Machine-learning estimates, not calculations

Task: estimate the estimated r2SCAN+rVV10 result for a film of P3121 Te(10-10) on C2/m Zn2V2O7(110).
Answer: work of separation (WoS) 0.27 J/m²

Q: What does estimated r2SCAN+rVV10 give for a film of Pm-3m YbHg(111) on P-3m1 Ni2In3(01-11)?
A: The work of separation (WoS) is 1.95 J/m².

Q: What does estimated r2SCAN+rVV10 give for a film of F-43m BN(100) on Cmcm CsCuO(100)?
A: The work of separation (WoS) is 1.23 J/m².

Task: estimate the estimated r2SCAN+rVV10 result for a film of P42/m PdS(110) on P21/m TiS3(10-1).
Answer: work of separation (WoS) 0.64 J/m²

Task: estimate the estimated r2SCAN+rVV10 result for a film of I4/mcm W5Si3(100) on Cmc21 MoP2(010).
Answer: work of separation (WoS) 2.16 J/m²

Q: What does estimated r2SCAN+rVV10 give for a film of R-3m Ge4As2Te7(0001) on F-43m BeS(110)?
A: The work of separation (WoS) is 0.26 J/m².

Q: What does estimated r2SCAN+rVV10 give for a film of P63/mmc Ta2AlC(0001) on P21/m Bi2In4S9(001) (remark: this method failed a lab check: work of separation)?
A: The work of separation (WoS) is 3.08 J/m².

Task: estimate the estimated r2SCAN+rVV10 result for a film of P63/mmc Zr(10-10) on Pna21 CdP2(110) (remark: this method failed a lab check: work of separation).
Answer: work of separation (WoS) 2.77 J/m²

Task: estimate the estimated r2SCAN+rVV10 result for a film of R-3m Y2C(10-14) on Pnma SrIn2O4(001) (remark: this method failed a lab check: work of separation).
Answer: work of separation (WoS) 1.78 J/m²

Q: What does estimated r2SCAN+rVV10 give for a film of Pm-3m ErMg(100) on Pbca HfO2(010) (remark: this method failed a lab check: work of separation)?
A: The work of separation (WoS) is 3.03 J/m².

Task: estimate the estimated r2SCAN+rVV10 result for a film of Fd-3m Ge(100) on C2/m In2Ge2O7(110).
Answer: work of separation (WoS) 1.3 J/m²

Q: What does estimated r2SCAN+rVV10 give for a film of I4/mmm Hf3Te2(001) on P-43m Cu3TaS4(100) (remark: this method failed a lab check: work of separation)?
A: The work of separation (WoS) is 0.68 J/m².

Task: estimate the estimated r2SCAN+rVV10 result for I4/mmm Y2BiO2(101) on C2/m NbTe2(10-1).
Answer: work of separation (WoS) 1 J/m²

Task: estimate the estimated r2SCAN+rVV10 result for a film of Fm-3m Pt(111) on Fm-3m NdTe(100).
Answer: work of separation (WoS) 2.8 J/m²

Q: What does estimated r2SCAN+rVV10 give for a film of I4/mmm Ba3In2O6(001) on F-43m CuI(110)?
A: The work of separation (WoS) is 0.5 J/m².

Task: estimate the estimated r2SCAN+rVV10 result for a film of P-6m2 WN(10-10) on Fd-3m LaRu2(111).
Answer: work of separation (WoS) 2.34 J/m²